Surrogate-model predictions for materials that may not exist (not calculations)

Compound	Theory	Remark	Elastic modulus (E) [GPa]
a-SiAsTe (atomic ratio Si:As:Te = 42:17:41)	ML-r²SCAN+rVV10	a learned potential made the glass	28.3
amorphous B50Zr29Y21 oxynitride with 20% N	ML-r²SCAN+rVV10	a learned potential made the glass	100